* bilayer of CoSe₂Cl: ML-r2SCAN+rVV10 (remark: this method failed a lab check) work of separation 0.371 J/m²
* bilayer of SnSb₂Te₄: ML-r2SCAN+rVV10 (remark: this method failed a lab check) work of separation 0.326 J/m²
* bilayer of SrB₂Se₆: ML-r2SCAN+rVV10 (remark: this method failed a lab check) work of separation 0.353 J/m²
* bilayer of MnTeS₄: ML-r2SCAN+rVV10 (remark: this method failed a lab check) work of separation 0.316 J/m²
* bilayer In2AsTe2: ML-r2SCAN+rVV10 (remark: this method failed a lab check) work of separation 0.278 J/m²
* bilayer Hf5P2Te4: ML-r2SCAN+rVV10 (remark: this method failed a lab check) work of separation 0.379 J/m²
* bilayer of AlO(OH): ML-r2SCAN+rVV10 (remark: this method failed a lab check) work of separation 0.931 J/m²
* bilayer of V₂Se₂O₇F₂: ML-r2SCAN+rVV10 (remark: this method failed a lab check) work of separation 0.643 J/m²
* bilayer of TiGeTe: ML-r2SCAN+rVV10 (remark: this method failed a lab check) work of separation 0.462 J/m²
* bilayer of InS: ML-r2SCAN+rVV10 (remark: this method failed a lab check) work of separation 0.244 J/m²
* BL InSe (SG #194): ML-r2SCAN+rVV10 (remark: this method failed a lab check) work of separation 0.240 J/m²
* bilayer of GeIrO₄: ML-r2SCAN+rVV10 (remark: this method failed a lab check) work of separation 0.451 J/m²
* bilayer of FePSe₃: ML-r2SCAN+rVV10 (remark: this method failed a lab check) work of separation 0.276 J/m²
* bilayer of V₃GeTe₆: ML-r2SCAN+rVV10 (remark: this method failed a lab check) work of separation 0.351 J/m²
* bilayer of VTiTe₄: ML-r2SCAN+rVV10 (remark: this method failed a lab check) work of separation 0.361 J/m²
* bilayer of CdBr(OH): ML-r2SCAN+rVV10 (remark: this method failed a lab check) work of separation 0.279 J/m²
* bilayer ThTe2Br2: ML-r2SCAN+rVV10 (remark: this method failed a lab check) work of separation 0.229 J/m²
* bilayer MgB2Se6: ML-r2SCAN+rVV10 (remark: this method failed a lab check) work of separation 0.264 J/m²
* bilayer of CrGeTe₃: ML-r2SCAN+rVV10 (remark: this method failed a lab check) work of separation 0.286 J/m²
* bilayer of OsAg₂Cl₆: ML-r2SCAN+rVV10 (remark: this method failed a lab check) work of separation 0.242 J/m²
* bilayer CdC4H2O4(H2O)2: ML-r2SCAN+rVV10 (remark: this method failed a lab check) work of separation 0.580 J/m²
* bilayer of MoFeTeO₆: ML-r2SCAN+rVV10 (remark: this method failed a lab check) work of separation 0.532 J/m²
* bilayer InAlS3: ML-r2SCAN+rVV10 (remark: this method failed a lab check) work of separation 0.263 J/m²
* bilayer of NbSe₂I₂: ML-r2SCAN+rVV10 (remark: this method failed a lab check) work of separation 0.232 J/m²